Estimates for ideal, clean interfaces

Task: estimate the estimated r2SCAN+rVV10 result for P63/mmc Mo2GaC(0001) on Cmcm BaPd(010).
Answer: work of separation 1.96 J/m²

Task: estimate the estimated r2SCAN+rVV10 result for AuSn(10-11) (P6_3/mmc) grown on CsAu(110) (Pm-3m) (remark: this method failed a lab check: work of separation).
Answer: work of separation 0.88 J/m²

Task: estimate the estimated r2SCAN+rVV10 result for the Ni(001)–C54-structured TiSi2(111) interface (remark: this method has passed no lab check, and failed one on pairs that react).
Answer: work of separation 4.73 J/m²

Task: estimate the estimated r2SCAN+rVV10 result for YbIn(110) (Pm-3m) grown on Cs2PbCl6(110) (Fm-3m) (remark: this method failed a lab check: work of separation).
Answer: work of separation 1.85 J/m²